1. ScTaO4 (Pnc2, orthorhombic), zirconium substituting for scandium: ML-r2SCAN with HSE06 band edges (remark: further charges may be stable) (+/0) donor level above the valence band 4.79 eV
2. AgCuHgSiS4 (Pc, monoclinic): ML-r2SCAN and r2SCAN+rVV10 high-frequency dielectric constant ε∞ 7.53
3. langasite-type Ca3Al3TaSi2O14, vacancy on the silicon sublattice: ML-r2SCAN with HSE06 band edges (remark: further charges may be stable) acceptor ionization energy (0/-) 2.62 eV
4. Sr3Zn2O5 (Ccce), (010) surface, from the bulk band edges: ML-HSE ionization energy 4.28 eV
5. Cu3Sn2Ge6Ir2W (I4mm, tetragonal), neutral vacancy on the germanium sublattice, Ge-rich: ML-r²SCAN formation energy E_f 0.86 eV
6. amorphous AlSiBaCaOx (Al:Si:Ba:Ca = 56:23:14:7): ML-r2SCAN with HSE06's shift (remark: a learned potential made the glass; this method failed a lab check) predicted Tauc gap energy ET 5.98 eV
7. SrAl4O7 (C2/c, monoclinic): ML-GGA-PBEsol high-frequency dielectric constant ε∞ 2.88
8. CaZnSiP2Te (R3m, rhombohedral): ML-r²SCAN bulk resistivity at room temperature 61 μΩ cm
9. WN2 (P-6m2, hexagonal): ML-r²SCAN high-frequency dielectric constant ε∞ 13.1
10. NdSF (001)/Cu2O (111) heterojunction: ML-r2SCAN+rVV10 with HSE06 band edges (remark: 4f levels left out) valence band offset ΔEv (positive if lower in Cu2O) -1.32 eV
11. KTa5O13(100) slab (Fmmm, orthorhombic): ML-r²SCAN ionization energy 6.53 eV
12. ScSi2NiAs2Pd6 (Cmmm, orthorhombic): ML-r²SCAN E_f -0.59 eV/atom
13. Ga3ZrO6 (P21/c): ML-r²SCAN bulk modulus K 151 GPa
14. LuTe (Fm-3m, cubic), Te–Lu antisite pair, charge: 0: ML-r2SCAN+rVV10 site-exchange energy for two neighboring atoms 5.18 eV
15. Pmmn Cu3Ge(100) on P-4m2 AlInP2(001) [zincblende (100)]: ML-r2SCAN+rVV10 with HSE06 band edges (remark: this method failed a lab check) ΦBn 1.23 eV
16. Pc Ag2ZnSiS4(010) on P4/nmm LaSF(001): ML-r2SCAN+rVV10 (remark: this method failed a lab check) work per unit area to separate the interface into two free surfaces 0.55 J/m²